Estimated by a model fitted to DFT

At the ML-r2SCAN+rVV10 level, Pna21 MgGeN2(010) on C2/c NdNbO4(010) shows an interfacial work of separation of 1.98 J m⁻².